# Machine-learning estimates for real and hypothetical materials (not first-principles results)

Crystal  Symmetry  Method  Static εr
Y₁₁TcF₃₆  P1, no. 1  ML-PBEsol+U  11
SVO₄  C2/m, no. 12  ML-r2SCAN+U and HSE06  7
Ag(Ni₄H₄N₂)(NO₂)  C2/c, no. 15  ML-r2SCAN and r2SCAN+rVV10  9
Si₂O₃Te  P2₁, no. 4  ML-r2SCAN+rVV10 and HSE06  5.5
BaBi₄Sn₄O₁₅  Cmc2₁, no. 36  ML-DFT-r2SCAN  34
LaAsP  C2, no. 5  ML-DFT-r2SCAN  22
La₂Ag₂O₂TeSe  P4mm, no. 99  ML-DFT-r2SCAN  21
MgGa₂TiO₆  P3̄m1, no. 164  ML-r2SCAN and HSE06  23
CsRbCuAs  P21/m  ML-r2SCAN and r2SCAN+rVV10  11
C₅H₇Br₃N₂  P2₁/c, no. 14  ML-DFT-r2SCAN  5.0
SrSb₂O₆  P3̄1m, no. 162  ML-r2SCANh  9
CsMn₂O(HPO₄)(PO₄)  P2₁/m, no. 11  ML-r2SCAN+U and HSE06  8
Zn3(BO3)(AsO4)  P-1  ML-DFT-r2SCAN  10
CaCN2  Pnnm  ML-r2SCAN+rVV10  8
La10S9O6  Fdd2  ML-DFT-r2SCAN  20
PbHf₇O₁₆  P1, no. 1  ML-DFT-r2SCAN  22